Surrogate-model predictions

Crystal & Symmetry & Case & Theory & Remark & Result \\
\hline
rhombohedral LaAlO3 & - & Cu at an Al site paired with a Ga atom occupying a La site & surrogate HSE06 & - & binding energy in the neutral charge state 0.54 eV \\
wurtzite GaN & - & Sn occupying one Ga site and Ti at a site normally held by Ga on neighbouring sites & ML-predicted HSE06 & shallow levels aren't counted & E(+2/+1) − E_VBM 2.39 eV \\
diamond-cubic Ge & Fd-3m & complex formed by substitutional Ga and a vanadium interstitial defect & ML-estimated DFT-HSE06 & shallow levels aren't counted & (0/+) defect level below the bottom of the conduction band 0.19 eV \\
β-Si3N4 & - & nearest-neighbor pair of silicon replacing a nitrogen atom and an As_N substitution & ML-predicted HSE06 & - & binding energy at E_F = the valence band's top 0.45 eV \\
diamond cubic Si & Fd-3m, no. 227 & substitutional Mo dopant neighboring a vanadium interstitial & ML-HSE06 & - & complex binding energy (Mo$_{\mathrm{Si}}$ (q = +1) + vanadium$_{\mathrm{i}}$ (q = +1) ⇌ (Mo$_{\mathrm{Si}}$–vanadium$_{\mathrm{i}}$) (q = +2), > 0 is attractive) 0.34 eV \\
sinoite (Si2N2O) & - & Ti_Si substitutional defect immediately neighbouring the Be interstitial & ML-estimated HSE06 & shallow levels aren't counted & thermodynamic -1/-2 level above the valence band 6.01 eV \\
monoclinic HfO2 & - & Nb on the Hf sublattice and one P atom in place of a host O atom on neighbouring sites & estimated HSE06 & - & energy gain upon Nb_Hf(-1) + P_O(-1) → Nb_Hf–P_O(-2) 0.24 eV \\
alpha-quartz SiO2 & - & nearest-neighbor pair of silicon on the oxygen site and substitutional carbon on the oxygen sublattice & ML-HSE06 & - & pair binding energy for a Fermi level at mid-gap 3.85 eV \\
4H-SiC & P63mc & Al at a Si site next to a Sn_Si substitution & ML-estimated HSE06 & shallow levels aren't counted & ε(0/-1) referenced to the valence band edge 0.23 eV \\
β-Ga2O3 & - & substitutional Sb on the Ga site in the first coordination shell of a single H interstitial & ML-predicted HSE06 & shallow levels aren't counted & +3/+1 transition level relative to the CBM (downward) 1.29 eV \\
romarchite (SnO) & - & As_O-Ti_Sn pair & ML-HSE06 & - & binding energy (positive if they attract) (As_O(-1) + Ti_Sn(0) → As_O–Ti_Sn(-1)) 0.09 eV \\
zinc-blende GaAs & - & O_As substitutional defect paired with Cr at an interstitial site at nearest-neighbour distance & estimated HSE06 & - & binding energy of the +2 complex 0.13 eV \\
h-BN & - & nearest-neighbor pair of a titanium atom occupying a boron site and magnesium in place of one boron atom & estimated HSE06 & shallow levels aren't counted & +1/0 thermodynamic level (from VBM) 1.22 eV \\
hexagonal La2O3 & - & Ti occupying one La site paired with B substituting for La at nearest-neighbour distance & ML-predicted HSE06 & - & complex binding energy, B_La(+2) + Ti_La(+1) → B_La–Ti_La(+3) 0.49 eV \\
corundum (Al2O3) & - & one Mg atom in place of a host Al atom and the C_i defect on neighbouring sites & ML-estimated HSE06 & shallow levels aren't counted & thermodynamic charge transition level (+1/0) from the valence band 2.93 eV \\
zinc-blende SiGe & - & extra F atom between lattice sites immediately neighbouring the Au-on-Ge substitution, an ordered alloy & surrogate HSE06 & shallow levels aren't counted & ε(-1/-2) referenced to the valence band edge 0.79 eV \\
monoclinic ZrO2 & - & potassium atom at an interstitial site beside manganese replacing a zirconium atom & estimated HSE06 & shallow levels aren't counted & 0/-1 ionization level above the VBM 2.63 eV \\
ZrSiO4 & I41/amd & substitutional N on the O site adjacent to substitutional Ca on the Zr site & ML-HSE06 & - & complex binding energy for total charge -1 1.11 eV \\
Ni & Fm-3m & vacancy-mediated Ba diffusion, fcc, on Ni's site, paired with a vacancy of Ni & ML-estimated r2SCAN & - & diffusion barrier 1.79 eV \\
HfZrO4 & Pc & nearest-neighbour configuration of substitutional F on the O site and the S_O substitutional defect, an ordered alloy & ML-predicted HSE06 & - & reaction energy gain for F_O(+1) + S_O(0) → F_O–S_O(+1) 0.21 eV \\
wurtzite ZnO & P63mc & substitutional Sn on the Zn site and As on the O sublattice on neighbouring sites & ML-estimated HSE06 & - & equilibrium binding energy at the valence band's top -0.89 eV \\
rock-salt MgO & - & Cu at a site normally held by Mg with a single O vacancy as its nearest neighbour & ML-predicted HSE06 & - & binding energy of the complex formed via Cu_Mg(-1) + v_O(+1) → Cu_Mg–v_O(0) 1.28 eV \\
crystalline InGaZnO4, with Ga and Zn ordered in rows & - & La at a site normally held by Zn and a single Mg atom replacing In on neighbouring sites & ML-predicted HSE06 & - & binding energy when E_F lies at the conduction band's bottom 0.45 eV \\
ZnTe & F-43m & -2 state of Sn(Zn) diffusing via V(Zn), zinc-blende & surrogate r2SCAN & - & migration barrier 1.54 eV \\
diamond & - & Sn on C's site next to interstitial K & ML-estimated HSE06 & - & E_B (neutral) -0.07 eV \\
zinc-blende GaSb & - & O on Sb's site next to a vacancy of Sb & surrogate HSE06 & shallow levels aren't counted & E_C − ε(0/-2) 0.16 eV \\
CdTe & F-43m & Co(i) carrying total charge 0, zinc-blende & ML-estimated r2SCAN & - & kinetic barrier to long-range diffusion 0.36 eV \\
tetragonal SrTiO3 & - & nearest-neighbor pair of Re in place of one Sr atom and substitutional Mg on the Ti sublattice & ML-estimated HSE06 & - & binding energy (attraction positive) for Mg_Ti(-2) + Re_Sr(0) → Mg_Ti–Re_Sr(-2) 0.1 eV \\
wurtzite AlN & - & Ni_i defect next to one Fe atom in place of a host Al atom & ML-estimated HSE06 & shallow levels aren't counted & depth of the +2/+1 level below the CBM 4.72 eV \\
bixbyite In2O3 & - & Si on the O sublattice paired with substitutional Mo on the In site at nearest-neighbour distance & ML-predicted HSE06 & - & binding energy (positive if they attract) (Fermi level at the conduction band's bottom) 1.92 eV \\
bixbyite Sc2O3 & - & Ca replacing a Sc atom paired with Mo in place of one Sc atom & estimated HSE06 & - & binding energy (positive if they attract) (Ca_Sc(-1) + Mo_Sc(0) → Ca_Sc–Mo_Sc(-1)) 0.1 eV \\
Y2O3 & - & Cl_i with charge -1, bixbyite & ML-predicted HSE06 & - & hopping barrier for long-range diffusion 1.55 eV \\